These calculated values have been blurred a little, so none is exact

{"formula": "zinc-blende GaP", "case": "Si on Ga's site next to a vacancy of Ga", "xc": "approximate HSE06", "remark": "Si_Ga–v_Ga can rearrange into a lower defect", "transition level above valence band (+1/0) [eV]": 0.36}
{"formula": "bixbyite Sc2O3", "case": "N on O's site next to interstitial H", "xc": "approximate HSE06", "+3/0 thermodynamic level (from VBM) [eV]": 1.15}
{"formula": "rutile GeO2", "case": "Al_Ge substitutional defect and As substituting for Ge on neighbouring sites", "xc": "approximate HSE06", "remark": "at or just beyond a band edge in HSE06", "ε(0/-2) referenced to the valence band edge [eV]": 4.17}
{"formula": "sapphire (Al2O3)", "case": "nearest-neighbor pair of a Ti atom occupying an Al site and La replacing an Al atom", "xc": "approximate HSE06", "transition level above valence band (+3/+2) [eV]": 0.24}
{"formula": "HfZrO4", "sg": "Pc", "case": "complex of fluorine substituting for oxygen and a hafnium vacancy, an ordered alloy", "xc": "approximate HSE06", "remark": "the host may rearrange around F_O–v_Hf(0); F_O–v_Hf can rearrange into a lower defect", "transition level for 0/-3 relative to the VBM [eV]": 1.97}
{"formula": "rutile SnO2", "case": "Sb_Sn substitutional defect and a single F atom replacing O side by side", "xc": "approximate HSE06", "remark": "at or just beyond a band edge in HSE06", "energy of the +2/0 transition above the valence band top [eV]": 2.61}
{"formula": "4H-SiC", "case": "C_Si-H_i complex", "xc": "approximate HSE06", "ε(0/-1) above the valence band maximum [eV]": 3.06}
{"formula": "monoclinic ZrO2", "case": "F_O-F_O pair", "xc": "approximate HSE06", "ε(+2/+1) referenced to the valence band edge [eV]": 4.64}
{"formula": "alpha-quartz SiO2", "sg": "P3221", "case": "Ga_Si-Ga_Si pair", "xc": "approximate HSE06", "ε(-1/-2) referenced to the valence band edge [eV]": 3.85}
{"formula": "bulk hexagonal BN", "case": "Mg in place of one B atom", "xc": "approximate HSE06", "+1/0 ionization level above the VBM [eV]": 0.78}
{"formula": "cuprite (Cu2O)", "case": "one N atom in place of a host O atom with the V_O defect as its nearest neighbour", "xc": "approximate HSE06", "position of the 0/-1 level above the VBM [eV]": 0.13}
{"formula": "anatase TiO2", "sg": "I41/amd", "case": "substitutional Al on the Ti sublattice paired with a Mg atom occupying a Ti site", "xc": "approximate HSE06", "remark": "the host may rearrange around Al_Ti–Mg_Ti(0)", "0/-3 thermodynamic level (from VBM) [eV]": 1.43}